Machine-learning estimates, not calculations

At the surrogate HSE06 level, In on Hf's site next to interstitial Mn in polar orthorhombic HfO2 (remark: shallow levels aren't counted) shows a transition level above valence band (0/-1) of 3.89 eV.